Machine-learning estimates for possibly hypothetical materials (not simulated directly).

calcium zirconium oxide CaZrO$_3$ (Pnma), vanadium incorporated on the Ca sublattice, in the growth that favours it most | ML-r²SCAN with HSE06 band edges (remark: further charges may be stable) | defect formation energy at mid-gap -0.33 eV
CaLu(O2)2Cl (Cm) | ML-DFT (r2SCAN) | K$_0$ 83 GPa
La2Pd4MgAl3 (P-4m2), (112) surface | ML-DFT (r2SCAN) | H adsorption energy (r2SCAN) -0.67 eV
face-centered cubic Au (100)/chalcopyrite MgGeAs$_2$ (100) stack | ML-r²SCAN+rVV10 with HSE06 band edges (remark: this method failed a lab check) | E$_c$ − E$_F$ at the interface 0.93 eV